Surrogate-model predictions

Calculations on a H_i-Mn_Hf pair in ferroelectric orthorhombic hafnium oxide with ML-predicted HSE06 (remark: shallow levels aren't counted) yield a (-2/-1) defect level above the top of the valence band of 4.44 eV.

Calculations on a V_Si-In_C pair in 3C-silicon carbide with surrogate HSE06 (remark: shallow levels aren't counted) yield a (+1/+2) defect level above the top of the valence band of 0.09 eV.

Calculations on an Y_Ga-Ca_Ga pair in β-gallium oxide with surrogate HSE06 (remark: shallow levels aren't counted) yield a (-1/0) defect level above the top of the valence band of 0.85 eV.